These calculated values have been blurred a little, so none is exact

Compound, System, Method, Remark, Result
Si-I, P at a site normally held by Si paired with B substituting for Si at nearest-neighbour distance, approximate HSE06, -, binding energy associated with B_Si(-1) + P_Si(+1) → B_Si–P_Si(0) 0.43 eV
monoclinic HfO2, nearest-neighbor pair of interstitial H and substitutional S on the O sublattice, approximate HSE06, a level of S_O–H_i may be missing, "energy lowering upon pairing, S_O(+2) + H_i(+1) → S_O–H_i(+3) 0.12 eV"